AgInO$_2$(01-12) (R-3m) on RbLuO$_2$(0001) (R-3m) by ML-r2SCAN+rVV10 => shortest interfacial contact distance 3.1 Å
cubic Tl$_2$SiF$_6$ (Fm-3m) by ML-r2SCAN+rVV10 shifted to the HSE06 gap => photon energy hν at the 10 per micron onset of direct absorption 6.4 eV
monoclinic MgSeSiO$_5$ (C2/c) by ML-r2SCAN+U and PBEsol+U => refractive index n 1.9
tetragonal NbV$_4$Ni$_4$P$_4$ (I4/m) by ML-r2SCAN => absorption cross section per particle volume (C$_{abs}$/V) for a small sphere immersed in water, 400 to 700 nm 13 μm²/μm³
triclinic Li$_8$Ti$_4$O$_{11}$ (P1), at 300 K by ML-r2SCAN+U => polycrystalline lattice thermal conductivity (100 nm grain size) 3.4 W m⁻¹ K⁻¹
Ba4Hf2Sc6Ti3Co6 (R-3m) by ML-r2SCAN => ρλ product along the best axis 22 ×10⁻¹⁶ Ω m²
rhombohedral Pd$_2$PtGe$_4$ (R-3m) by ML-r2SCAN => reflectance dip wavelength 565 nm
Ca3PMn2Ir2O12 (P1) by ML-r2SCAN+U => Fermi-level density of states g(E$_F$) in the presence of SOC 0.14 per eV per atom
tetragonal Ta$_2$Se (P4/nmm) by ML-r2SCAN+rVV10 => specific heat capacity at constant volume c$_V$ (T = 298 K) 0.16 J g⁻¹ K⁻¹
Ni(001) bonded to MoC(10−10) by ML-r2SCAN+rVV10 => interface spacing 1.5 Å
Cu3(OH)2F4 (P21/c) by ML-r2SCAN => infrared intensity sum 5941 km/mol
monoclinic SYIn$_2$Te$_4$ (P2/m) by ML-r2SCAN+rVV10 => Fermi-level density of states g(E$_F$) in the presence of SOC 0.31 per eV per atom